Q: What does ML-r2SCAN+rVV10 with HSE06 band edges give for a tetragonal CoPt(101)/hexagonal BeO(0001)B stack, fit 2 (remark: this method failed a lab check)?
A: The Schottky barrier to the conduction band is 5.20 eV.